# ML estimates for real and hypothetical materials

[ML-r2SCAN+rVV10 and r2SCAN] BaBrCl [P4/nmm]: highest polar LO phonon frequency = 213 cm-1
[ML-r²SCAN] KBi₅S₈ [C2/m, monoclinic]: highest polar LO phonon frequency = 302 cm-1
[ML-r2SCAN+rVV10 and r2SCAN] CH₃Cl₃Te [P2₁/c, monoclinic]: highest polar LO phonon frequency = 3129 cm-1
[ML-r²SCAN] AgAlSSe [Cc, monoclinic]: highest polar LO phonon frequency = 473 cm-1
[ML-r²SCAN] Ba3GaMoO7 [I-42m]: highest polar LO phonon frequency = 727 cm-1
[ML-r²SCAN] Ba2CoSbO6 [Fm-3m]: highest polar LO phonon frequency = 666 cm-1
[ML-r2SCAN+U and HSE06] Cs₃CoF₅ [I4/mcm, tetragonal]: highest polar LO phonon frequency = 522 cm-1
[ML-r²SCAN] CuMo₂SbO₈ [C2/c, monoclinic]: highest polar LO phonon frequency = 880 cm-1
[ML-r2SCAN+rVV10 and r2SCAN] LaGd₃S₄I₄ [R3̄m, rhombohedral]: highest polar LO phonon frequency = 315 cm-1
[ML-r²SCAN] C₁₂H₁₄O₃ [Cmce, orthorhombic]: highest polar LO phonon frequency = 3325 cm-1
[ML-r2SCAN+rVV10 and r2SCAN] TeSn6F16 [C2/c]: highest polar LO phonon frequency = 556 cm-1
[ML-r2SCAN+U and HSE06] SrMnGeO5 [P63/mmc]: highest polar LO phonon frequency = 794 cm-1
[ML-r2SCAN and r2SCAN+rVV10] GaS2 [P-1]: highest polar LO phonon frequency = 456 cm-1
[ML-r²SCAN] YTaO4 [P41]: highest polar LO phonon frequency = 844 cm-1
[ML-r²SCAN] Be₄I₃Se [P4̄m2, tetragonal]: highest polar LO phonon frequency = 596 cm-1
[ML-r²SCAN] Pr₄NS₃Br₃ [P6₃mc, hexagonal]: highest polar LO phonon frequency = 529 cm-1
[ML-r2SCAN+rVV10 and r2SCAN] MgBeCd₆Te₄Se₄ [C2/c, monoclinic]: highest polar LO phonon frequency = 449 cm-1
[ML-r²SCAN] CrCu₂F₈ [I422, tetragonal]: highest polar LO phonon frequency = 674 cm-1
[ML-r2SCAN and r2SCAN+rVV10] RbCdBr₂F [Pnma, orthorhombic]: highest polar LO phonon frequency = 400 cm-1
[ML-r2SCAN+rVV10 and r2SCAN] W₃TcSe₂S₆ [P6̄m2, hexagonal]: highest polar LO phonon frequency = 450 cm-1
[ML-r2SCAN+U and HSE06] BaZnMn(PO₄)₂ [P1̄, triclinic]: highest polar LO phonon frequency = 1178 cm-1
[ML-r²SCAN] holmium orthoniobate [I4₁/a, tetragonal]: highest polar LO phonon frequency = 836 cm-1
[ML-PBEsol+U] CaMnSbF [F-43m]: highest polar LO phonon frequency = 332 cm-1
[ML-r2SCAN+U and HSE06] ScV₃O₉ [C2/c, monoclinic]: highest polar LO phonon frequency = 1063 cm-1
[ML-r²SCAN] BaCrSe₂F [P2₁/m, monoclinic]: highest polar LO phonon frequency = 458 cm-1
[ML-r2SCAN and HSE06] lanthanum(III) iodide [P6₃/m, hexagonal]: highest polar LO phonon frequency = 148 cm-1
[ML-r2SCAN and r2SCAN+rVV10] K₃Na₂Nd₅S₁₀ [R3̄m, rhombohedral]: highest polar LO phonon frequency = 315 cm-1
[ML-r2SCAN and HSE06] Pb₇Cl₂F₁₂ [P6̄, hexagonal]: highest polar LO phonon frequency = 377 cm-1
[ML-r2SCAN+rVV10 and r2SCAN] BaGa2Te2S2 [C2]: highest polar LO phonon frequency = 365 cm-1
[ML-r2SCAN and HSE06] Sr₃AlZrTaO₉ [P3m1, trigonal]: highest polar LO phonon frequency = 851 cm-1
[ML-r2SCAN and r2SCAN+rVV10] CaLaAgS₃ [Cmcm, orthorhombic]: highest polar LO phonon frequency = 305 cm-1
[ML-r2SCAN and r2SCAN+rVV10] BaSrCdSbAs [Cmc21]: highest polar LO phonon frequency = 191 cm-1